Estimates, from a fitted model

# ML-estimated band-gap energy [eV]; ML-estimated static dielectric constant; ML-estimated volume per atom [Å³]; ML-estimated formation energy [eV/atom]
Ga1.95Cu0.01S2.99 = 2.91 9.5 21.4 -1.05
PtSeO5 = 2.44 6.9 13.58 -0.65
KSmSiS4 = 3.44 10.9 25.0 -1.66
Na2CuCs6C6N4O9 = 2.94 5.8 19.53 -1.31
Lu(InO2)3 = 3.29 11.1 13.21 -2.43
ZnSnTe2 = 0.70 22.7 29.5 -0.37
P0.15Sn0.85Te = 0.34 112 30.7 -0.25
Nb2Cu3BSe11 = 1.31 10.1 22.9 -0.49
Nd2Ti4O11 (C2/c, #15) = 3.37 30.2 12.12 -3.50
Cs2ZrCl4Br2 = 4.05 8.0 32.8 -2.20
Na0.24K0.56Fe1.6Se2 = 0.71 12.4 23.7 -0.70
Zn0.83Hg0.17Se = 1.63 11.0 23.6 -0.74
LaCu0.9Mg0.1SeO (P4/nmm, #129) = 2.72 18.2 18.10 -2.24
KNa0.9Ag0.1Te = 2.54 8.5 34.5 -1.09
Ba0.35Sr0.65MoO4 = 4.50 9.6 15.18 -2.68
La2CuTeO6 = 2.11 18.0 14.05 -2.48
Sr0.75Cd0.25O (P63mc) = 3.51 14.6 15.93 -2.63
BaSr5Sb4 = 1.32 15.1 38.8 -1.15
LiNb0.6V0.4O3 = 3.16 23.6 10.85 -2.65
Sr8.007Si0.8Ge1.243Bi7.949Se24 = 0.84 50.1 28.4 -1.06
CuBiMn0.7Ba0.3Se = 0.46 22.0 23.0 -0.50
Ca3(SI)2 (Imma, #74) = 4.32 8.9 30.7 -2.18
K2Sn3CuSe6 (C2/c, #15) = 1.24 14.5 28.7 -0.69
potassium thiogallate (KGaS2) = 3.65 8.5 24.9 -1.26